K3RbCa2CdH4F6 (R3m) / ML-r²SCAN / CBM effective mass 0.8 mₑ
Cr<sub>3</sub>Ni<sub>2</sub>O<sub>12</sub> (No. 14) / ML-r2SCAN+U / CBM effective mass 9 mₑ
Mg3Nb2V6O20 (Amm2) / ML-r2SCAN+U / CBM effective mass 7 mₑ
Ba<sub>2</sub>HfNpO<sub>6</sub> (No. 12) / ML-r2SCAN+U / CBM effective mass 4 mₑ
RbK3O2 (P-4m2) / ML-r²SCAN / CBM effective mass 0.4 mₑ
Co<sub>12</sub>Mg<sub>3</sub>MnS<sub>16</sub> (No. 1) / ML-r²SCAN / CBM effective mass 4 mₑ
Ge<sub>2</sub>S<sub>14</sub>Sc<sub>6</sub>V (No. 143) / ML-r²SCAN / CBM effective mass 1.8 mₑ
Cl<sub>10</sub>I<sub>2</sub>Re (No. 140) / ML-r2SCAN+rVV10 / CBM effective mass 6 mₑ
C28H30N4O2S2 (P-1) / ML-r2SCAN+rVV10 / CBM effective mass 5 mₑ
Cl<sub>17</sub>Cs<sub>6</sub>HK<sub>8</sub>Rb<sub>4</sub> (No. 5) / ML-r2SCAN+rVV10 / CBM effective mass 0.6 mₑ
Co2Pd3O8 (C2/m) / ML-r²SCAN / CBM effective mass 1.5 mₑ
Cu2ReCl6 (Pnn2) / ML-r2SCAN+rVV10 / CBM effective mass 5 mₑ